Neural-network predictions for real and hypothetical materials:

We ran ML-r2SCAN on ScB2 (P-6m2) and found that its elastic constant (C11) is 497 GPa.